ML-r2SCAN with hybrid band edges predicts that a-N$_{0.9}$Al$_{0.1}$O$_{1.5}$ on top of GaN (remark: a learned potential made the glass; this method failed a lab check) has a conduction band lineup (N$_{0.9}$Al$_{0.1}$O$_{1.5}$ measured from GaN) of 2.72 eV.

ML-r2SCAN and HSE06 gives K$_{2}$GaMnF$_{6}$ (potassium gallium manganese fluoride) [Fm$\bar{3}$m] a high-frequency dielectric constant of 2.29.

ML-r2SCAN meta-GGA predicts that Nb3Ge on SiGe(001) has an interfacial energy of 0.67 J m⁻².

ML-r2SCAN meta-GGA gives the crystalline AuMo/a-Al$_{2}$O$_{3}$ interface, interfacial oxygen 2 nm⁻² (remark: a learned potential made the glass) a work of separation with slabs frozen at the interface geometry of 1.72 J m⁻².

ML-HSE06 hybrid DFT predicts that SrSi(NbO$_{4}$)$_{2}$ [P$\bar{3}$] has a predicted bandgap of 5.70 eV.

ML-r2SCAN with HSE06 band edges gives PdSb on AlP(001) (remark: this method failed a lab check) an n-type barrier height of 0.85 eV.

ML-r2SCAN+rVV10 with HSE06 band edges predicts that Ti$_{5}$Si$_{4}$(001) [P4$_{1}$2$_{1}$2] deposited on AlGaN$_{2}$(100) [Pmc2$_{1}$] [wurtzite (11-20)] (remark: this method failed a lab check) has an n-type barrier height of 1.76 eV.

ML-r2SCAN+rVV10 with HSE06 band edges predicts that Hf(0001) on top of orthorhombic perovskite-type SrHfO$_{3}$(001) has an n-type barrier height of 1.05 eV.

ML-r2SCAN+rVV10 gives GaAl$_{2}$As$_{3}$ (gallium aluminum arsenide) [Cc] (remark: without LO-TO splitting) an ω$_{max}$(Γ) of 374 cm-1.

ML-r2SCAN with HSE06's shift predicts that Al$_{0.73}$B$_{0.16}$Ti$_{0.11}$O$_{1.33}$N$_{0.15}$ glass (remark: a learned potential made the glass; this method failed a lab check) has a predicted E$_{g}$ (Tauc) of 4.11 eV.

ML-r2SCAN meta-GGA predicts that KSrSb [P4/nmm] has a high-frequency dielectric constant ε$_{∞}$ (r2SCAN) of 5.46.

ML-r2SCAN+rVV10 gives Pt(001) on top of W5Si3-type W$_{5}$Si$_{3}$(101) (remark: this method failed a lab check) a reversible work per unit area to separate the interface into two free surfaces of 5.08 J m⁻².

ML-RPBE gives the (013) surface of In4AsP3 [Amm2] a ΔE_OH* (RPBE) of 0.20 eV.

ML-r2SCAN meta-GGA gives the (3$\bar{1}$$\bar{2}$1) face of La$_{3}$Re$_{5}$O$_{22}$ (lanthanum rhenium oxide) [R$\bar{3}$] (from the bulk band edges) an ionization energy of 8.28 eV.

ML-r2SCAN meta-GGA gives the Sc-Fe-In compound Sc$_{6}$Fe$_{3}$In [P6$_{3}$/mmc] a plasma frequency of 1.66 eV.

ML-r2SCAN meta-GGA gives the (103) surface of ZrPd6Ag [P4/mmm] a work function of 4.62 eV.

ML-r2SCAN meta-GGA gives Ni$_{2}$BeGe (nickel beryllium germanide) [Fm$\bar{3}$m] a ħω_p (r²SCAN) of 7.28 eV.

an ML model of a dielectric-dependent hybrid with spin–orbit coupling predicts that the interface of SrZr$_{x}$Ti$_{1-x}$O$_{3}$ (x = 0.5) with SrGeO$_{3}$, pseudomorphic on NdGaO$_{3}$(001) (remark: this method failed a lab check) has a conduction band lineup (SrGeO$_{3}$ measured from SrZr$_{0.5}$Ti$_{0.5}$O$_{3}$) of -2.13 eV.

ML-r2SCAN meta-GGA gives SrMnZn$_{6}$Ga$_{2}$Pd [Cm] a predicted bandgap of 0.00 eV.

ML-r2SCAN with hybrid band edges gives amorphous Si0.9B0.1O1.95 on SiGe (remark: a learned potential made the glass; this method failed a lab check) a conduction band lineup (Si$_{0.9}$B$_{0.1}$O$_{1.95}$ measured from SiGe) of 3.71 eV.

ML-r2SCAN+rVV10 with HSE06 band edges gives Hf(0001) [P6$_{3}$/mmc] deposited on MgSb$_{2}$O$_{6}$(001) [P4$_{2}$/mnm] (remark: this method failed a lab check) an n-type barrier height of 0.07 eV.

ML-HSE06 hybrid DFT predicts that amorphous Al68Si16Sc16 oxide (remark: a learned potential made the glass) has a predicted electronic gap counting tail states of 5.48 eV.

ML-r2SCAN+rVV10 with HSE06 band edges predicts that NiAl(110) on SnO2(100) (rutile structure) has an n-type barrier height of -0.47 eV.

ML-r2SCAN+U predicts that Ni$_{2}$Fe$_{2}$O$_{5}$ (nickel iron oxide) [C2/m] (at T = 300 K) has an isotopically pure κ$_{ph}$ of 12.7 W/(m K).

ML-r2SCAN+rVV10 with HSE06 band edges predicts that Tl(0001) on top of Ga$_{2}$O$_{3}$(010) (β-gallia type) has an n-type barrier height of 1.15 eV.

ML-HSE06 with spin–orbit coupling gives Al0.375Ga0.625As/GaAs on InP(001) (remark: this method failed a lab check) a conduction band lineup (GaAs measured from Al$_{0.375}$Ga$_{0.625}$As) of -0.33 eV.

ML-HSE06 hybrid DFT predicts that TeNb$_{2}$O$_{5}$ [Pnma] has a predicted bandgap of 0.70 eV.

ML-r2SCAN meta-GGA predicts that the (100) face of Nd$_{3}$Ni$_{4}$Ge$_{4}$ (neodymium nickel germanide) [Immm] has a surface energy of 1.40 J m⁻².

ML-r2SCAN meta-GGA gives the (30-31) surface of AcAu4Zn6 [P-6m2] a surface energy of 1.00 J m⁻².

ML-r2SCAN with HSE06 band edges gives S$_{\mathrm{P}}$ in CdGeAsP [Cc] (remark: further charges may be stable) a (0/−1) acceptor level above the valence band of 1.03 eV.

ML-r2SCAN with HSE06 band edges predicts that Fe on Ag's site in AgCu2SbS4 [I-42m] (in the growth that favours it most) (remark: further charges may be stable) has a formation energy for E$_{F}$ in the middle of the band gap of 0.55 eV.

ML-HSE06 with spin–orbit coupling predicts that the interface of GaAs$_{1-x}$P$_{x}$ (x = 0.875) with In$_{0.875}$Al$_{0.0625}$Ga$_{0.0625}$P, pseudomorphic on In$_{0.125}$Ga$_{0.875}$As(001) (remark: this method failed a lab check) has a conduction band lineup (In$_{0.875}$Al$_{0.0625}$Ga$_{0.0625}$P measured from GaAs$_{0.125}$P$_{0.875}$) of -0.10 eV.